ML estimates for materials that may not exist (not first-principles results):

[ML-r²SCAN] Cr₂MnGa(1 1 0) (F4̄3m, cubic): surface energy = 1.68 J/m^2
[ML-r²SCAN] Y₂MoCrSi₂C (C2/m, monoclinic): predicted bandgap energy = 0.00 eV